According to ML-r2SCAN meta-GGA, NbBe2C2 (space group P-3m1) has a resistivity ρ at 300 K of 25 micro-ohm cm.